Rough figures, taken from calculations and perturbed at random

CuAu-I ordered InGaAs2, Sn on In's site next to interstitial H, an ordered alloy; approximate HSE06; fixed-charge binding energy (q = 0) -0.1 eV
GaP (F-43m), La atom at an interstitial site, q = +3, zinc-blende; approximate r2SCAN; migration barrier (in all three dimensions) 1.16 eV
germanium, Sb on the Ge site paired with Si in place of one Ge atom; approximate HSE06; binding energy associated with Sb_Ge(+1) + Si_Ge(0) → Sb_Ge–Si_Ge(+1) 0.03 eV
4H-SiC, substitutional Al on the Si site next to one O atom in an interstitial position; approximate HSE06; binding energy (positive if they attract) (Al_Si(0) + O_i(+1) → Al_Si–O_i(+1)) 1.24 eV